Surrogate-model predictions

formula; method; remark; interfacial work of separation [J/m^2]
Pnma PdSi(101) on P4/mmm TiAl(101); ML-r²SCAN+rVV10; -; 3.05
matlockite-type BaHCl(001)/cubic MgTe₂(100) stack; ML-r²SCAN+rVV10; -; 0.23
cubic V₃Ge(100)/tetragonal Sn(101) stack; ML-r²SCAN+rVV10; -; 2.67
Be(0001) in contact with Mo-terminated Mo₂B(001); ML-r²SCAN+rVV10; this method has passed no lab check, and failed one on pairs that react; 4.58
CsCl-type TbMg(110)/cubic ScSe(100) stack; ML-r²SCAN+rVV10; -; 1.45
trigonal Si₃N₄(101̄0)/monoclinic Sr₂B₂O₅(001) stack; ML-r²SCAN+rVV10; -; 2.35
cubic CoAl(111)/cementite-type Cr₃C(001) stack; ML-r²SCAN+rVV10; -; 5.37
cubic LaPd₃(100)/tetragonal ZnGa₂Te₄(001) stack; ML-r²SCAN+rVV10; this method failed a lab check: work of separation; 1.99